Estimates, from a fitted model

# ML-estimated band gap [eV]; ML-estimated formation enthalpy [eV/atom]
CrFe2I2O11: 1.88 -1.06
Fe0.3Mn0.7Cl2: 4.02 -1.44
CuAlS0.33Se1.67: 2.75 -0.82
Y2.4La1.5ReO34.6: 2.14 -0.98
Cd2SeO: 1.50 -0.98
Fe0.92Sr0.08TiO3 (P4mm): 1.53 -2.63
Gd5Br0.97I0.03O7 (Ibca, orthorhombic): 5.27 -3.65
RbH2(ClO3)3 (P1, triclinic): 7.68 -0.50
Ba3Bi2S7: 1.52 -1.38
In3.4Au0.6O3: 1.32 -1.32
CdSe0.31S0.69 (F-43m): 2.10 -0.76
Sb0.17IBi0.83Se: 1.34 -0.34
BaNa2Ge4P4: 1.43 -0.45
RbGd3P2Se10: 2.02 -1.26
Mg2VBiO6: 2.94 -2.43
Rb0.01K0.99PrPdO3: 1.60 -2.21
Ga0.8In0.2As0.173Sb0.827: 0.56 -0.22
RbAg5As2S8: 1.99 -0.30
Ca9La6HfO20: 5.38 -3.52
NaInS0.9Se1.1: 2.57 -1.02
Cu2Zn0.6Cd0.4SnS4: 1.41 -0.56
La0.75Nd0.25TaO2N: 1.93 -2.76
Li2SeS4: 2.20 -0.64
RbCuZrO3: 2.97 -2.47